Estimates, from a fitted model

Columns: ML-estimated electron affinity χ [eV]; ML-estimated volume per atom [Å³]
HgH₅CCl₃N₂, 3.10 14.81
lutetium(III) selenide (Lu₂Se₃), 3.22 27.0
Rb₃O, 2.10 49.5
CsNa₂P, 1.33 29.2
Cs3K6Nd2Sn3Br21, 2.16 37.2
Te₀.₇₂Se₀.₂₈, 4.70 31.2
CuSnS₃, 4.43 20.7
Sr₁.₁₈Sn₀.₈₂P₂ (P6₃mc), 3.12 26.6